Predictions of a model fitted to DFT for known or invented materials (not calculations)

Q: What does ML-HSE06+SOC give for In0.375Ga0.625As0.375Sb0.625/Cd0.75Mg0.25Se0.9375Te0.0625 on GaSb(001) (remark: this method failed a lab check)?
A: The hole barrier from In0.375Ga0.625As0.375Sb0.625 into Cd0.75Mg0.25Se0.9375Te0.0625 is 1.35 eV.

Task: estimate the ML-r2SCAN+D3 result for amorphous Ga18Te78Se4 (remark: a learned potential made the glass).
Answer: ΔE_form -0.07 eV atom⁻¹

Task: estimate the ML-r²SCAN result for the (001) facet of K2HgCr2O8·2H2O (space group P-1).
Answer: surface energy 0.20 J m-2

Task: estimate the ML-r2SCAN+rVV10 result for amorphous Hf-Al-Si-O (cation ratio Hf:Al:Si = 55:26:19) (remark: a learned potential made the glass).
Answer: E-modulus 132 GPa

Q: What does ML-r2SCAN+rVV10 give for copper (111) bonded to fluorite-type barium fluoride (110) (remark: this method failed a lab check)?
A: The interfacial cleavage energy is 0.38 J m-2.

Q: What does ML-r2SCAN with HSE06 band edges give for the point defect N(O) in Sr2CuO2F (space group R-3m) (at the allowed chemical potentials that minimize its formation energy) (remark: further charges may be stable)?
A: The defect formation energy E^f for a mid-gap Fermi level is 3.82 eV.

Q: What does ML-r2SCAN with HSE06 band edges give for a trinickel silicide/gallium arsenide (100) Schottky junction (remark: this method failed a lab check)?
A: The electron injection barrier is 0.68 eV.

Q: What does ML-HSE06 give for Pd on Ge's site in Ag2BeGeSe4 (space group I-4) (remark: further charges may be stable)?
A: The E(0/-1) - E_VBM is 0.84 eV.

Task: estimate the ML model of a dielectric-dependent hybrid+SOC result for PbZr0.25Ge0.75O3/K0.5Na0.5TaO3 on YInO3(001) (remark: this method failed a lab check).
Answer: electron barrier from PbZr0.25Ge0.75O3 into K0.5Na0.5TaO3 -0.02 eV

Task: estimate the ML-r²SCAN result for the (12-32) facet of indium niobium oxide (InNb3O6) (space group P-3m1).
Answer: electron work function 4.24 eV

Q: What does ML-RPBE give for the (110) surface of Sc8Ta6FeC4N3 (space group P4/mmm)?
A: The ΔE_ads(CO) at the RPBE level is -2.78 eV.

Q: What does ML-r²SCAN give for CsMg2P3O10 (space group Pbcn)?
A: The shear modulus μ is 28.6 GPa.

Task: estimate the ML-r2SCAN+U result for HfTiV2Cr2O12 (space group P21/c).
Answer: CBM effective mass 3.6 m_e

Task: estimate the ML-r²SCAN result for a cadmium/AlGaAs2 (001) Schottky junction.
Answer: interfacial energy 0.59 J m-2

Q: What does ML-r2SCAN+rVV10 give for lithium mercury gallium telluride (LiHg2GaTe4) (space group I-4)?
A: The direction-averaged phonon thermal conductivity of the isotopically pure crystal at 300 K from the Boltzmann transport equation with r2SCAN is 0.71 W m-1 K-1.

Task: estimate the ML-r2SCAN+rVV10 with HSE06 band edges result for Tm on Ag's site in AgCuZnSnCl4 (space group I-4) (in the growth that favours it most) (remark: further charges may be stable).
Answer: defect formation energy E^f for a mid-gap Fermi level 2.98 eV